Estimates for ideal, clean interfaces

We ran ML-predicted r²SCAN+rVV10 on the PbTiO₃(210) [P4mm]/RuSe₂(100) [Pa-3] interface and found that its work of separation is 1.04 J/m².
When the YbSi₂(11-20) [P6/mmm]/YGa₂(11-20) [P6/mmm] interface is calculated with ML-predicted r²SCAN+rVV10, the work of separation is 2.53 J/m².
We ran ML-predicted r²SCAN+rVV10 on CuPd(110) bonded to rock salt-structured KBr(001) (remark: this method failed a lab check: a work of adhesion's change between two substrates) and found that its work of separation is 0.58 J/m².
When F-43m SiC(110) on I4/mmm Sr4P2O(001) is calculated with ML-predicted r²SCAN+rVV10, the work of separation is 1.14 J/m².
When the Hf₂Si(101) [I4/mcm]/YbPd(110) [Pm-3m] interface is calculated with ML-predicted r²SCAN+rVV10, the work of separation is 2.63 J/m².
When the ScNi₂(110) [Fd-3m]/BeS(110) [F-43m] interface is calculated with ML-predicted r²SCAN+rVV10 (remark: this method failed a lab check: work of separation), the work of separation is 1.81 J/m².
When R-3m LaCuO2(01-12) on P21/c Ca3WO6(10-1) is calculated with ML-predicted r²SCAN+rVV10, the work of separation is 1.44 J/m².
We ran ML-predicted r²SCAN+rVV10 on the LaS(100) [Fm-3m]/Ti₂O(01-11) [P-3m1] interface and found that its work of separation is 1.32 J/m².
We ran ML-predicted r²SCAN+rVV10 on TiAl(101) bonded to fluorite-structured CeO₂(111) (remark: this method failed a lab check: a work of adhesion's change between two substrates) and found that its work of separation is 2.75 J/m².
We ran ML-predicted r²SCAN+rVV10 on TiAl(101) bonded to orthorhombic perovskite-structured LaInO₃(010) (remark: this method failed a lab check: a work of adhesion's change between two substrates) and found that its work of separation is 3.27 J/m².
When the DyH₂(110) [Fm-3m]/Ta₃B₂(110) [P4/mbm] interface is calculated with ML-predicted r²SCAN+rVV10, the work of separation is 2.79 J/m².
When the Co₂B(211) [I4/mcm]/Au(111) [Fm-3m] interface is calculated with ML-predicted r²SCAN+rVV10, the work of separation is 2.91 J/m².
We ran ML-predicted r²SCAN+rVV10 on the ZrC(100) [Fm-3m]/LaSb(100) [Fm-3m] interface and found that its work of separation is 1.59 J/m².
When the LaCuO₃(11-20) [R-3c]/MgPd(110) [Pm-3m] interface is calculated with ML-predicted r²SCAN+rVV10, the work of separation is 2.81 J/m².
When the Ni₃Sn₄(001) [C2/m]/SnF₄(001) [I4/mmm] interface is calculated with ML-predicted r²SCAN+rVV10 (remark: this method failed a lab check: work of separation), the work of separation is 0.48 J/m².
We ran ML-predicted r²SCAN+rVV10 on P-31m Ta2N(10-10) on P-62m TaN(10-10) and found that its work of separation is 4.96 J/m².